Learned estimates of DFT results for real and hypothetical materials

Fr2SrCrO6 [I4_1/amd]
functional: ML-DFT-HSE06
remark: without LO-TO splitting
highest-frequency Γ mode without LO–TO splitting: 971 cm⁻¹

LiBa3SbO6 [R-3c]
functional: ML-DFT-r2SCAN
remark: without LO-TO splitting
highest-frequency Γ mode without LO–TO splitting: 632 cm⁻¹

lithium aluminium chloride [P-1]
functional: ML-DFT-r2SCAN
remark: without LO-TO splitting
highest-frequency Γ mode without LO–TO splitting: 523 cm⁻¹

bismuth arsenide [F-43m]
functional: ML-DFT-r2SCAN
remark: without LO-TO splitting
highest-frequency Γ mode without LO–TO splitting: 157 cm⁻¹

SrGaAlS4 [P4/nbm]
functional: ML-r2SCAN+rVV10
remark: without LO-TO splitting
highest-frequency Γ mode without LO–TO splitting: 491 cm⁻¹

NaTa4PdPb3O7 [P-3m1]
functional: ML-DFT-r2SCAN
remark: without LO-TO splitting
highest-frequency Γ mode without LO–TO splitting: 674 cm⁻¹

SrCaGe2Te4 [C222_1]
functional: ML-r2SCAN+rVV10
remark: without LO-TO splitting
highest-frequency Γ mode without LO–TO splitting: 203 cm⁻¹

TlInCl2 [Amm2]
functional: ML-r2SCAN+rVV10
remark: without LO-TO splitting
highest-frequency Γ mode without LO–TO splitting: 187 cm⁻¹

KYSe2 [R-3m]
functional: ML-r2SCAN+rVV10
remark: without LO-TO splitting
highest-frequency Γ mode without LO–TO splitting: 205 cm⁻¹

CaFeF5 [C2/c]
functional: ML-PBEsol+U
remark: without LO-TO splitting
highest-frequency Γ mode without LO–TO splitting: 584 cm⁻¹

Mg2SiTe4 [I-4]
functional: ML-r2SCAN+rVV10
remark: without LO-TO splitting
highest-frequency Γ mode without LO–TO splitting: 351 cm⁻¹

Ag2S2O5 [Cm]
functional: ML-DFT-r2SCAN
remark: without LO-TO splitting
highest-frequency Γ mode without LO–TO splitting: 1112 cm⁻¹

KGe2NiO6 [C2/c]
functional: ML-r2SCAN+U
remark: without LO-TO splitting
highest-frequency Γ mode without LO–TO splitting: 865 cm⁻¹

Cu7HgW8O32 [C2]
functional: ML-r2SCAN+U
remark: without LO-TO splitting
highest-frequency Γ mode without LO–TO splitting: 934 cm⁻¹

Ca2AlInO5 [P2_1]
functional: ML-r2SCAN+U
remark: without LO-TO splitting
highest-frequency Γ mode without LO–TO splitting: 799 cm⁻¹

LiInSn2Se6 [Cc]
functional: ML-HSEsol
remark: without LO-TO splitting
highest-frequency Γ mode without LO–TO splitting: 311 cm⁻¹

CaMgAl4O8 [P2_1/m]
functional: ML-DFT-HSE06
remark: without LO-TO splitting
highest-frequency Γ mode without LO–TO splitting: 879 cm⁻¹

Mn6Cr3Ni4O20 [P21]
functional: ML-DFT-r2SCAN
remark: without LO-TO splitting
highest-frequency Γ mode without LO–TO splitting: 699 cm⁻¹

Li3CrCl6 [Pna2_1]
functional: ML-r2SCAN+U
remark: without LO-TO splitting
highest-frequency Γ mode without LO–TO splitting: 402 cm⁻¹

RaSe4O13 [Pm]
functional: ML-DFT-r2SCAN
remark: without LO-TO splitting
highest-frequency Γ mode without LO–TO splitting: 1022 cm⁻¹

MgAl6P4Te4 [Pmm2]
functional: ML-DFT-r2SCAN
remark: without LO-TO splitting
highest-frequency Γ mode without LO–TO splitting: 456 cm⁻¹

C26H22N2O10S2 [P-1]
functional: ML-DFT-r2SCAN
remark: without LO-TO splitting
highest-frequency Γ mode without LO–TO splitting: 3221 cm⁻¹

MgCdFe4S8 [Pnc2]
functional: ML-r2SCAN+U
remark: without LO-TO splitting
highest-frequency Γ mode without LO–TO splitting: 414 cm⁻¹

Nb7Ag [Fm-3m]
functional: ML-DFT-r2SCAN
remark: without LO-TO splitting
highest-frequency Γ mode without LO–TO splitting: 241 cm⁻¹

Pr2Dy3P5 [P-62m]
functional: ML-DFT-r2SCAN
remark: without LO-TO splitting
highest-frequency Γ mode without LO–TO splitting: 317 cm⁻¹

Rh3Zr2 [Cmcm]
functional: ML-DFT-r2SCAN
remark: without LO-TO splitting
highest-frequency Γ mode without LO–TO splitting: 227 cm⁻¹

MnCuCdGeSe4 [I-4]
functional: ML-r2SCAN+rVV10
remark: without LO-TO splitting
highest-frequency Γ mode without LO–TO splitting: 234 cm⁻¹

Ca2Pt(PO4)2 [C2/m]
functional: ML-DFT-r2SCAN
remark: without LO-TO splitting
highest-frequency Γ mode without LO–TO splitting: 1167 cm⁻¹

Ba5Ti2O9 [P321]
functional: ML-DFT-r2SCAN
remark: without LO-TO splitting
highest-frequency Γ mode without LO–TO splitting: 736 cm⁻¹

MgHgSi2As4 [I-4]
functional: ML-DFT-r2SCAN
remark: without LO-TO splitting
highest-frequency Γ mode without LO–TO splitting: 394 cm⁻¹

NaTa3O8 [Ibam]
functional: ML-DFT-r2SCAN
remark: without LO-TO splitting
highest-frequency Γ mode without LO–TO splitting: 903 cm⁻¹

Bi2WO6 [P212121]
functional: ML-DFT-r2SCAN
remark: without LO-TO splitting
highest-frequency Γ mode without LO–TO splitting: 922 cm⁻¹